# Surrogate-model predictions for known or invented materials (not simulated directly)

With ML-r2SCAN, we obtain for orthorhombic Pd8In2Ge (Immm) a shear modulus of 42.0 GPa. Calculations on hexagonal AlIn2Ni2Sn (11-23) (P6_3/mmc) with ML-PBEsol yield a work function of 4.34 eV. With ML-r2SCAN, we obtain for orthorhombic SbS2 (100) (Pbca) an adsorption energy of O by r2SCAN of 1.65 eV. Calculations on monoclinic MoHfTe4 (P2_1/c) with ML-r2SCAN yield a bulk modulus of 25.2 GPa.